{"compound": "amorphous Se57Zn30W13 oxide", "method": "ML-r2SCAN", "remark": "a learned potential made the glass", "static relative permittivity εr": 10.0}
{"compound": "P63/mmc Ti3AlC2(0001) on Pnma SrCaGe(100)", "method": "ML-r2SCAN+rVV10 with HSE06 band edges", "remark": "this method failed a lab check", "n-SBH [eV]": 0.18}
{"compound": "FeSe2(010) on SrTiO3(110)", "method": "ML-r2SCAN+rVV10 with HSE06 band edges", "band offset VBM(FeSe2) − VBM(SrTiO3) [eV]": 2.45}
{"compound": "RbKNa2Li12Si4O16", "space_group": "I4/m, no. 87", "method": "ML-HSE06", "high-frequency dielectric constant ε∞": 2.52}
{"compound": "I4mm Pb2ZrTiO6(110) [perovskite (100)] on P63/mmc MoTe2(0001)", "method": "ML-r2SCAN+rVV10 with HSE06 band edges", "band offset VBM(Pb2ZrTiO6) − VBM(MoTe2) [eV]": -0.54}
{"compound": "a-Ga–Te–S (49 at.% Ga, 32 at.% Te and 19 at.% S)", "method": "ML-r2SCAN+rVV10", "remark": "a learned potential made the glass", "E-modulus [GPa]": 42.1}
{"compound": "a-SiMgOx (Si:Mg = 82:18)", "method": "ML-HSE06", "remark": "a learned potential made the glass", "estimated energy gap including band tails [eV]": 5.70}
{"compound": "Sb", "space_group": "R-3m, no. 166", "system": "dilute limit of Pt doping", "method": "ML-r2SCAN+rVV10", "dissolution energy from the elemental solute [eV]": 0.11}